Formula & Symmetry & System & Theory & Remark & Result \\
\hline
tetragonal Mg5In2Ga & I4/mmm & - & ML-r²SCAN & - & shear modulus 20.3 GPa \\
monoclinic Ba2Na2Tl2Br3Cl9 & P21/c & - & ML-r2SCAN+rVV10 & - & mean electron mass 0.76 m_e \\
tetragonal MgHg2ZnS4 & I-42m & - & ML-HSE06 & - & electronic permittivity 5.70 \\
NpPuO4 & P1 & - & ML-r²SCAN & - & predicted band gap 0.34 eV \\
amorphous Y0.49Si0.38Sr0.13Ox & - & - & ML-r²SCAN & a learned potential made the glass & formation energy -3.44 eV/atom \\
Ti2Cu2AlBi & I-42d & at 300 K & ML-r²SCAN & - & isotopically pure lattice thermal conductivity 7.5 W/(m K) \\
amorphous silicon lanthanum yttrium oxynitride (Si0.65La0.29Y0.06O0.951N0.583) & - & - & an ML model of a learned potential & - & density 4.17 g/cm³ \\
tetragonal FePd9Sb2 & P4/mmm & - & ML-r²SCAN & - & plasma frequency 2.54 eV \\
junction between Cd0.8125Hg0.1875S and Ge, (110) orientation, at the in-plane lattice constant of In0.3125Al0.25Ga0.4375As & - & - & ML-HSE06+SOC & this method failed a lab check & hole barrier from the first layer into the second -1.72 eV \\
GeAsS & Pnna & N on S's site & ML-HSE06 & further charges may be stable & transition level above valence band (0/-1) 0.91 eV \\
rhombohedral Sr7CaMnTi7O24 & R3m & - & ML-r2SCAN+U & - & energy of formation -3.36 eV/atom \\
film of largely disordered Mg on amorphous Al2O3 & - & - & ML-r²SCAN & a learned potential made the glass & unrelaxed work of separation 1.93 J/m² \\
hexagonal beryllium imide & P6/m & (12-31) slab, from the bulk band edges & ML-HSE06 & - & ionization energy 6.25 eV \\
amorphous lanthanum silicon aluminum oxynitride (La0.45Si0.4Al0.15O1.093N0.404) & - & - & ML-r²SCAN & a learned potential made the glass & formation energy -2.80 eV/atom \\
amorphous silicon tantalum zirconium oxynitride (Si0.41Ta0.34Zr0.25O1.04N0.753) & - & - & ML-r2SCAN+rVV10 & a learned potential made the glass & density 5.81 g/cm³ \\
MgSc on amorphous Al2O3 & - & - & ML-r²SCAN & a learned potential made the glass & unrelaxed work of separation 2.51 J/m² \\